Estimated by a model fitted to DFT

crystal  symmetry  case  functional  result
rutile SnO2  P42/mnm  Si on Sn's site next to interstitial F  surrogate HSE06  binding energy at E_F = the conduction band's bottom 0.21 eV
rutile GeO2  -  Be on the Ge sublattice and the Be_Ge substitutional defect side by side  estimated HSE06  reaction energy gain for Be_Ge(-1) + Be_Ge(0) → Be_Ge–Be_Ge(-1) 1.33 eV
4H-SiC  -  vanadium-for-silicon substitution complexed with a vanadium-for-silicon substitution  surrogate DFT-HSE06  pair binding energy for neutral pair from neutral constituents (> 0 is attractive) 0.48 eV
diamond cubic Si  Fd-3m  nearest-neighbour configuration of a single Ni interstitial and the Au_Si substitutional defect  surrogate HSE06  binding energy (positive if they attract) (Au_Si(-1) + Ni_i(0) → Au_Si–Ni_i(-1)) 0.71 eV
monoclinic ZrO2  -  first-neighbour pair formed by Ti at a site normally held by Zr and Sn on the Zr sublattice  estimated HSE06  binding energy for Sn_Zr(0) + Ti_Zr(0) → Sn_Zr–Ti_Zr(0) 0.11 eV
α-Al2O3  -  C_Al-Sn_Al pair  ML-estimated HSE06  energy gain upon C_Al(+1) + Sn_Al(+1) → C_Al–Sn_Al(+2) 0.37 eV
α-quartz SiO2  -  nearest-neighbor pair of interstitial K and interstitial H  surrogate HSE06  energy released by the reaction H_i(-1) + K_i(+1) → H_i–K_i(0) 1.84 eV
wurtzite GaN  P63mc  Sr_Ga substitution next to a Cl_i interstitial  ML-estimated HSE06  binding energy (positive if they attract) (Fermi level at mid-gap) 0.99 eV